Within ML-DFT-r2SCAN, Ca2HgO2F2 (C2/m) is found to have an E_CB2 − E_CB1 of 2.47 eV. Within ML-r2SCAN+rVV10, monoclinic Cs2ZrBr4I2 (C2/m) is found to have an E_CB2 − E_CB1 of 0.07 eV. rhombohedral YHF2 (R-3m) was studied in ML-r2SCAN+rVV10, where its E_CB2 − E_CB1 equals 0.59 eV. Within ML-DFT-r2SCAN, monoclinic Li3PaSn2Se6 (C2/m) is found to have an E_CB2 − E_CB1 of 0.06 eV. orthorhombic K2CuPaS5 (Cmc21) was studied in ML-r2SCAN+rVV10, where its E_CB2 − E_CB1 equals 0.02 eV. monoclinic Rb6IBr2Cl3 (C2/m) was studied in ML-r2SCAN+rVV10, where its E_CB2 − E_CB1 equals 1.38 eV. Within ML-r2SCAN+rVV10, monoclinic CaAgAsTe3 (P21/m) is found to have an E_CB2 − E_CB1 of 0.27 eV. cubic Al7I22Br4 (F-43m) was studied in ML-r2SCAN+rVV10, where its E_CB2 − E_CB1 equals 0.54 eV. Within ML-r2SCAN+rVV10, rhombohedral K9Tl3As4P2 (R-3m) is found to have an E_CB2 − E_CB1 of 0.35 eV. triclinic Cr7H14O2Cl2 (P1) was studied in ML-r2SCAN+rVV10, where its E_CB2 − E_CB1 equals 0.26 eV. rhombohedral FrTl(SeF4)2 (R-3) was studied in ML-DFT-r2SCAN, where its E_CB2 − E_CB1 equals 0.27 eV. monoclinic CaBi2O4 (Cm) was studied in ML-DFT-r2SCAN, where its E_CB2 − E_CB1 equals 0.98 eV. tetragonal Ti2Pd2GaTl (I-42d) was studied in ML-DFT-r2SCAN, where its E_CB2 − E_CB1 equals 0.05 eV. tetragonal Th2(CN2)N2 (I4/mmm) was studied in ML-DFT-r2SCAN, where its E_CB2 − E_CB1 equals 1.27 eV. monoclinic bismuth magnesium titanate (Pc) was studied in ML-r2SCAN+rVV10, where its E_CB2 − E_CB1 equals 0.49 eV. monoclinic Rb2LaBiTe4 (P2/m) was studied in ML-r2SCAN+rVV10, where its E_CB2 − E_CB1 equals 0.40 eV.